Surrogate-model predictions for known or invented materials.

compound; theory; remark; Young's modulus (Y) [GPa]
La-B-Si-Al-O glass (cation ratio La:B:Si:Al = 29:26:25:20); ML-r2SCAN+rVV10; a learned potential made the glass; 72
Ge-Zr-Ba-La-O glass (cation ratio Ge:Zr:Ba:La = 30:29:24:17); ML-r2SCAN+rVV10; a learned potential made the glass; 72
(Ti0.6Te0.4)O2 glass; ML-r2SCAN+rVV10; a learned potential made the glass; 74
glassy cobalt-iron-niobium (80 at.% Co, 11 at.% Fe and 9 at.% Nb); ML-r2SCAN; "a learned potential made the glass; the modulus is about 15% above a fully relaxed glass's"; 160
Nb-Zr-Lu-Si-O glass (cation ratio Nb:Zr:Lu:Si = 32:28:26:14); ML-r2SCAN+rVV10; a learned potential made the glass; 99
In-Zn-Ge-O glass (cation ratio In:Zn:Ge = 66:18:16); ML-r2SCAN+rVV10; a learned potential made the glass; 101
amorphous Sn45Ga27In16Ge12 oxide; ML-r2SCAN+rVV10; a learned potential made the glass; 119
glassy iron-tantalum-phosphorus (63 at.% Fe, 27 at.% Ta and 10 at.% P); ML-r2SCAN; "a learned potential made the glass; the modulus is about 15% above a fully relaxed glass's"; 157